Machine-learning estimates for possibly hypothetical materials:

When InAs0.9375P0.0625/Al0.5625Ga0.4375Sb on InAs0.4375P0.5625(001) is calculated with ML-HSE06+SOC, the estimated band gap E_g of InAs0.9375P0.0625 is 0.37 eV.
We ran ML-r2SCAN on orthorhombic Fe3BiSb2 (space group Cmcm, No. 63) and found that its L* is 79.
We ran ML-r2SCAN on triclinic Fe4PtAuC2 (space group P1, No. 1) and found that its density of states at the Fermi energy is 0.46 per eV per atom.
When orthorhombic K2Ba14Y7Al7S38 (space group Pnma, No. 62) is calculated with ML-r2SCAN+rVV10, the estimated spin-orbit-corrected direct band-gap energy is 2.0 eV.
We ran ML-r2SCAN on trigonal cesium hexafluorovanadate(V) (CsVF6) (space group P-31c, No. 163) and found that its phonon free energy F_ph(600 K) is -123 meV/atom.
We ran ML-r2SCAN shifted to the HSE06 gap on monoclinic Tc2Si3 (space group P2/c, No. 13) and found that its direct optical absorption onset E_onset at 1 μm⁻¹ is 1.2 eV.
When cubic Y2VAu (space group Fm-3m, No. 225) is calculated with ML-r2SCAN, the spin polarization of the current is -11 %.
When trigonal Mg6V2NiBr12Cl6 (space group P-31m, No. 162) is calculated with ML-r2SCAN+U+rVV10, the hole effective mass m_h* in the (001) plane is 10 m0.
We ran ML-r2SCAN+U+rVV10 on trigonal HfZrMoO7 (space group P3m1, No. 156) and found that its saturation magnetic polarisation J_s is 0.01 T.
When Ag3Mn(PO4)2 (space group P-1) is calculated with ML-r2SCAN+U, the phonon free energy F_ph(100 K) is 72 meV/atom.
We ran ML-r2SCAN on trigonal Y4Nb5AsPt3W3 (space group P3m1, No. 156) and found that its C13 is 99 GPa.
When P6/mmm LaCu2(0001) on Fm-3m ErSb(100) is calculated with ML-r2SCAN+rVV10, the Φ(LaCu2) − Φ(ErSb) is 0.2 eV.